Surrogate-model predictions

crystal; method; remark; work of separation W_sep [J/m2]
rhombohedral Bi2Se3(0001) covered by trigonal MgI2(0001); ML-r²SCAN+rVV10; -; 0.2
1T-PtTe2(0001) covered by monoclinic NbTe2(20-1); ML-r²SCAN+rVV10; -; 0.3
rhombohedral YOF(0001) covered by trigonal NiTe2(0001); ML-r²SCAN+rVV10; this method failed a lab check: work of separation; 0.3
hexagonal Hf2S(0001) covered by cubic RuAl(100); ML-r²SCAN+rVV10; -; 6.3
orthorhombic V2B3(010) covered by tetragonal VNi3(001); ML-r²SCAN+rVV10; -; 5.1
orthorhombic YAlO3(100) covered by cubic ScB12(110); ML-r²SCAN+rVV10; this method failed a lab check: work of separation; 2.4
I4/mmm Bi2O2Se(112) on Pmc21 AlInN2(010) [wurtzite (10-10)]; ML-r²SCAN+rVV10; -; 1.8
P4/mbm Nb3B2(110) on Fm-3m Ca(110); ML-r²SCAN+rVV10; -; 2.4
cubic ZnSe(110) covered by cubic RhSi(110); ML-r²SCAN+rVV10; this method failed a lab check: work of separation; 0.8
β-Ta2N(11-2-1) covered by β-MoTe2(001); ML-r²SCAN+rVV10; -; 1.3
Al3Sc(111) coating on LaGaO3(120); ML-r²SCAN+rVV10; this method failed a lab check: a work of adhesion's change between two substrates; 1.6
Ta(110) on VC(001) (rock salt structure); ML-r²SCAN+rVV10; this method has passed no lab check, and failed one on pairs that react; 4.6
Fm-3m SrO(100) on Pm-3m KMgH3(100); ML-r²SCAN+rVV10; -; 0.2
SiO2(110) [I-42d] covered by trigonal CaZn2P2(0001); ML-r²SCAN+rVV10; -; 1.1
NiAs-type RhTe(10-10) covered by orthorhombic CoGe2(110); ML-r²SCAN+rVV10; -; 1.6
4H SiC(0001)A on P63mc GaN(10-10); ML-r²SCAN+rVV10; -; 3.8
tetragonal V3B2(110) covered by hexagonal LaZn5(10-10); ML-r²SCAN+rVV10; -; 3.7
tetragonal Ta2B(101) covered by hexagonal NbN(10-12); ML-r²SCAN+rVV10; -; 5
I-4 Ni3P(110) on F-43m DyNiSb(100); ML-r²SCAN+rVV10; this method failed a lab check: work of separation; 2.4
monoclinic HfS3(001) covered by cubic AlSb(110); ML-r²SCAN+rVV10; -; 0.4
rhombohedral AlF3(10-11) covered by trigonal GeO2(10-10); ML-r²SCAN+rVV10; -; 1.9
P63/mmc InGaO3(11-20) on F-43m VFeSb(100); ML-r²SCAN+rVV10; -; 2.1
tetragonal ZnSiAs2(110) covered by cubic GaN(110); ML-r²SCAN+rVV10; -; 1.1
sillenite-type Bi12GeO20(100) covered by face-centered cubic Pd(111); ML-r²SCAN+rVV10; this method failed a lab check: work of separation; 1.3
orthorhombic BaBr2(101) covered by monoclinic Nb2O5(001); ML-r²SCAN+rVV10; -; 0.6
cubic FeSi(110) covered by orthorhombic perovskite BaPbO3(100); ML-r²SCAN+rVV10; -; 3.3
orthorhombic ScAlN2(010) [wurtzite (10-10)] covered by cubic ZnGa2O4(110); ML-r²SCAN+rVV10; -; 2.4
face-centered cubic Pt(111) covered by hexagonal Pm(0001); ML-r²SCAN+rVV10; -; 4.8
tetragonal CoPt(100) covered by orthorhombic Pd3Te2(010); ML-r²SCAN+rVV10; -; 3.3
hexagonal WC(11-20) covered by D8m W5Si3(100); ML-r²SCAN+rVV10; -; 3.1
hexagonal Ta2AlC(0001) covered by tetragonal YSi2(103); ML-r²SCAN+rVV10; -; 4
cubic HoTe(100) covered by tetragonal TiAl3(001); ML-r²SCAN+rVV10; -; 1.6